{"compound": "Na₈P₂Se (001) surface", "space_group": "No. 12", "method": "ML-r²SCAN+rVV10", "ionization energy [eV]": 2.6}
{"compound": "Ag₂RbF₇ (11-1) surface", "space_group": "No. 15", "method": "ML-r²SCAN+U+rVV10", "ionization energy [eV]": 8.8}
{"compound": "W₈Mg₃Bi₄NaO₃₂ (013) surface", "space_group": "No. 2", "method": "ML-r2SCAN", "ionization energy [eV]": 4.6}
{"compound": "rhombohedral Mo₄GaSe₈ (01-18) surface", "method": "ML-r2SCAN", "ionization energy [eV]": 5.1}